Estimates for ideal, clean interfaces

| compound | functional | remark | work of separation [J/m²] |
|---|---|---|---|
| Ta3B2(111) [P4/mbm]/MgMoO4(110) [C2/m] stack | surrogate r2SCAN+rVV10 | this method failed a lab check: work of separation | 1.88 |
| Ag(111) on spinel-structured ZnAl2O4(001) | surrogate r2SCAN+rVV10 | this method failed a lab check: a work of adhesion's change between two substrates | 0.72 |
| SrSe(100) [Fm-3m]/GaS(0001) [P63/mmc] stack | surrogate r2SCAN+rVV10 | - | 0.27 |
| CdGeAs2(100) [I-42d]/Ba2ZnO3(001) [C2/c] stack | surrogate r2SCAN+rVV10 | - | 1.11 |
| Fm-3m Ba2MgWO6(100) on F-43m GaP(110) | surrogate r2SCAN+rVV10 | - | 0.82 |
| Ir(100) [Fm-3m]/AlB2(10-11) [P6/mmm] stack | surrogate r2SCAN+rVV10 | - | 5.14 |
| P42/ncm AuBr(001) on F-43m InSb(100) | surrogate r2SCAN+rVV10 | - | 0.26 |
| In(001) [I4/mmm]/Co2B(211) [I4/mcm] stack | surrogate r2SCAN+rVV10 | - | 2.38 |
| K(110) on Mo2N(101) (anti-anatase structure) | surrogate r2SCAN+rVV10 | this method has passed no lab check, and failed one on pairs that react | 1.37 |
| V3B4(001) [Immm]/MoC(10-10) [P-6m2] stack | surrogate r2SCAN+rVV10 | - | 7.07 |
| Ti3AlC(111) [Pm-3m]/Zr3Al3C5(0001) [P63/mmc] stack | surrogate r2SCAN+rVV10 | - | 3.04 |
| Cmcm YGe3(010) on Cmce CoGe2(111) | surrogate r2SCAN+rVV10 | - | 2.49 |
| ZrSi(001) [Cmcm]/Cu2CdSiS4(010) [Pmn21] stack | surrogate r2SCAN+rVV10 | this method failed a lab check: work of separation | 1.31 |
| P-6m2 ZrTe(10-10) on F-43m GaAs(110) | surrogate r2SCAN+rVV10 | this method failed a lab check: work of separation | 0.47 |
| Nb3Se4(10-10) [P63/m]/Sb2TeSe2(0001) [R3m] stack | surrogate r2SCAN+rVV10 | this method failed a lab check: work of separation | 0.74 |
| TiSi(210) [Pnma]/GeAsSe(001) [Pnna] stack | surrogate r2SCAN+rVV10 | this method failed a lab check: work of separation | 0.92 |